Compound; Functional; Remark; Work of separation [J/m²]
film of Co (0001) on CuAl2-structured Ta2B (101); ML-r2SCAN+rVV10; this method failed a lab check; 4.61
film of Os (0001) on lithiophosphate-structured Li3PO4 (110); ML-r2SCAN+rVV10; this method failed a lab check; 0.67
film of CuAu (101) on SiC (10−10) (4H type); ML-r2SCAN+rVV10; this method failed a lab check; 2.57
Fe(110) on TiSi2(010) (C54 structure); ML-r2SCAN+rVV10; this method failed a lab check; 3.91
film of K (110) on TiO2 (101) (anatase type); ML-r2SCAN+rVV10; this method failed a lab check; 1.01
film of Co (0001) on thortveitite-structured Y2Si2O7 (110); ML-r2SCAN+rVV10; this method failed a lab check; 1.10
film of Ru (0001) on MnP-structured PtSi (111); ML-r2SCAN+rVV10; this method failed a lab check; 3.85
film of Fe (110) on Ti-terminated 211 MAX-structured Ti2AlN (0001); ML-r2SCAN+rVV10; this method failed a lab check; 5.16
film of Pd (001) on scheelite-structured CaWO4 (001); ML-r2SCAN+rVV10; this method failed a lab check; 0.79
film of Ag (001) on rock salt-structured LiCl (110); ML-r2SCAN+rVV10; this method failed a lab check; 0.46
Ba(110) on In2O3(11−20) (corundum structure); ML-r2SCAN+rVV10; this method failed a lab check; 2.37
film of Ca (111) on rock salt-structured BaO (110); ML-r2SCAN+rVV10; this method failed a lab check; 1.24
film of NiAl (110) on sinoite-structured Si2N2O (010); ML-r2SCAN+rVV10; this method failed a lab check; 1.91
film of Tl (0001) on wurtzite-structured BeO (11−20); ML-r2SCAN+rVV10; this method failed a lab check; 0.35
Fe(110) on LiF(001) (rock salt structure); ML-r2SCAN+rVV10; this method failed a lab check; 0.40
film of RuAl (110) on rutile-structured SnO2 (110); ML-r2SCAN+rVV10; this method failed a lab check; 1.99